Machine-learning estimates (not simulated directly):

Q: What does ML-r2SCAN meta-GGA give for Ti5FeCo4 (P4/mmm)?
A: The maximum ρλ over the transport axes is 14.5 ×10⁻¹⁶ Ω m².

Task: estimate the ML-r²SCAN+U result for Au₁₂Rh₄Cu₃Lu (Im3̄).
Answer: imaginary part of the dielectric function at 633 nm 19.0

Task: estimate the ML model of an independent-particle absorption spectrum (r²SCAN+rVV10, shifted to HSE06's gap) result for Zn₂MgP₂ (P4₂/nmc).
Answer: refractive index n (λ = 589 nm) 3.66

Task: estimate the ML-r2SCAN meta-GGA result for In₅ZnY₆ (Cmmm).
Answer: absorptive part of the interband relative permittivity at 0.5 eV 11.1

Task: estimate the ML-r2SCAN meta-GGA result for Au₅LaCa₄ (P4/mmm).
Answer: ρλ along the most favorable axis 10.7 ×10⁻¹⁶ Ω m²

Task: estimate the ML-r2SCAN meta-GGA result for K₃O₃N (I4cm).
Answer: hole eff. mass (c direction) 3.4 m₀

Q: What does ML-r2SCAN meta-GGA give for Li2CdSiO4 (Pmn21)?
A: The wavenumber of the highest-lying longitudinal polar phonon is 981 1/cm.

Task: estimate the ML-r2SCAN meta-GGA result for AlV₄N₂ (Cmcm).
Answer: absorptive part of the interband relative permittivity at 0.75 eV 49.8

Task: estimate the ML-r²SCAN+rVV10 and r²SCAN result for GaMgNaSe₃ (Cm).
Answer: magnitude of the piezoelectric charge constant under hydrostatic pressure 1.31 pC/N

Q: What does ML-HSEsol give for Hg₇CaBa₈O₁₆ (P1̄)?
A: The estimated band gap with SOC is 3.48 eV.

Q: What does ML-r2SCAN meta-GGA give for ZnY₂Ca (Cmcm)?
A: The Poisson's ratio is 0.266.

Q: What does ML-r2SCAN meta-GGA give for Zr₂Nd₂O₅S₂ (I4/mmm) (T = 300 K)?
A: The percentage contribution of tunneling to thermal conductivity is 4.3.

Task: estimate the ML-r²SCAN+rVV10 shifted to the HSE06 gap result for Be3P2S8 (P-3m1).
Answer: refractive index n in the crystallographic c direction at λ = 589 nm 2.33

Task: estimate the ML-HSE06 with spin–orbit coupling result for In0.375Al0.0625Ga0.5625P/Al0.125Ga0.875As0.625P0.375 on GaAs(001).
Answer: estimated energy gap of the first layer 2.04 eV

Task: estimate the ML-r2SCAN meta-GGA result for Pd₃InZn₂Ti₃ (P4/m).
Answer: E_coh (SOC) 4.01 eV atom⁻¹

Q: What does ML-r2SCAN meta-GGA give for K₂ThB₂O₆ (R3̄m)?
A: The mass density is 4.39 g/cm3.